Learned estimates of DFT results for materials that may not exist (not calculations)

We ran ML-r²SCAN on the ZnO(10-10)–HfRh interface and found that its areal energy density of the interface is -2.49 J m⁻².

When Sr on AlGaN2(10-10) is calculated with ML-r²SCAN, the areal energy density of the interface is 0.31 J m⁻².

When Sc5Sn3 on In2AsP(110) is calculated with ML-r²SCAN, the areal energy density of the interface is -1.01 J m⁻².

We ran ML-r²SCAN on ScRu on AlGaN2(0001) and found that its areal energy density of the interface is 0.80 J m⁻².

We ran ML-r²SCAN on the Si(111)–Ta2AlC interface, with interfacial P and found that its areal energy density of the interface is 0.50 J m⁻².

When the BP(110)–NbB interface is calculated with ML-r²SCAN, the areal energy density of the interface is 2.22 J m⁻².

We ran ML-r²SCAN on the Si(110)–ZrN interface and found that its areal energy density of the interface is 1.65 J m⁻².

When the AlGaAs2(001)–Nb5Si3 interface is calculated with ML-r²SCAN, the areal energy density of the interface is 1.18 J m⁻².

When the ZnO(10-10)–CuZn interface is calculated with ML-r²SCAN, the areal energy density of the interface is 1.15 J m⁻².

When Rh2Si on GaN(0001) is calculated with ML-r²SCAN, the areal energy density of the interface is 1.77 J m⁻².

When the In2AsP(001)–NiSb2 interface is calculated with ML-r²SCAN, the areal energy density of the interface is 0.80 J m⁻².

When the O-terminated diamond(001)–Hf3Rh5 interface is calculated with ML-r²SCAN, the areal energy density of the interface is -3.51 J m⁻².

When the H-terminated diamond(110)–YGa interface is calculated with ML-r²SCAN, the areal energy density of the interface is 0.22 J m⁻².

We ran ML-r²SCAN on the Cd2SeTe(001)–V2AlC interface and found that its areal energy density of the interface is 0.40 J m⁻².

We ran ML-r²SCAN on the InAs(001)–Y2C interface and found that its areal energy density of the interface is -1.93 J m⁻².

When the Si(110)–PdIn interface is calculated with ML-r²SCAN, the areal energy density of the interface is 0.62 J m⁻².

When the In2AsP(110)–PtIn2 interface is calculated with ML-r²SCAN, the areal energy density of the interface is 0.84 J m⁻².

We ran ML-r²SCAN on the GaN(10-10)–TaB2 interface and found that its areal energy density of the interface is 1.46 J m⁻².

We ran ML-r²SCAN on the ZnS(110)–Lu interface and found that its areal energy density of the interface is -4.01 J m⁻².

We ran ML-r²SCAN on IrGa on InAs(001) and found that its areal energy density of the interface is 0.75 J m⁻².

When the AlN(0001)–Pd3Sn interface is calculated with ML-r²SCAN, the areal energy density of the interface is 2.13 J m⁻².

When the CdTe(001)–TiCr2 interface is calculated with ML-r²SCAN, the areal energy density of the interface is 0.69 J m⁻².

We ran ML-r²SCAN on the CdSe(0001)–ScNi2 interface and found that its areal energy density of the interface is -0.29 J m⁻².

When the Cd2SeTe(001)–ScNi2Ga interface is calculated with ML-r²SCAN, the areal energy density of the interface is -0.32 J m⁻².

We ran ML-r²SCAN on the Ge(001)–Ti3Pt interface and found that its areal energy density of the interface is 0.22 J m⁻².

We ran ML-r²SCAN on the GaN(000-1)–TaC interface and found that its areal energy density of the interface is -0.25 J m⁻².

When the diamond(001)–W interface is calculated with ML-r²SCAN, the areal energy density of the interface is 4.42 J m⁻².

We ran ML-r²SCAN on the Ga2AsP(110)–NbB2 interface and found that its areal energy density of the interface is 1.22 J m⁻².

When the Ga2AsP(001)–YRh5 interface is calculated with ML-r²SCAN, the areal energy density of the interface is -0.97 J m⁻².

We ran ML-r²SCAN on the c-BN(001)–NbC interface and found that its areal energy density of the interface is 3.99 J m⁻².

We ran ML-r²SCAN on NiZn on AlN(0001) and found that its areal energy density of the interface is 1.95 J m⁻².

When the β-Ga2O3(100)–HfZn2 interface is calculated with ML-r²SCAN, the areal energy density of the interface is -1.89 J m⁻².